{"formula": "Sr4Ta2O9", "sg": "P63/m", "case": "W on Ta's site", "xc": "ML-r²SCAN with HSE06 band edges", "remark": "further charges may be stable", "donor level (0/+) above E_v [eV]": 4.2}
{"formula": "tetragonal TiSr₂O₃F₂", "sg": "P4/nmm, No. 129", "case": "V_Ti defect", "xc": "ML-r²SCAN with HSE06 band edges", "remark": "further charges may be stable", "donor level (0/+) above E_v [eV]": 0.9}
{"formula": "monoclinic indium niobate", "sg": "C2/c, No. 15", "case": "Fe_Nb defect", "xc": "ML-DD-RSH-CAM", "remark": "further charges may be stable", "donor level (0/+) above E_v [eV]": 1.0}
{"formula": "orthorhombic aluminum magnesium niobium nitride (AlMg₂NbN₄)", "sg": "Pmn2₁, No. 31", "case": "V_N defect", "xc": "ML-DD-RSH-CAM", "remark": "further charges may be stable", "donor level (0/+) above E_v [eV]": 3.7}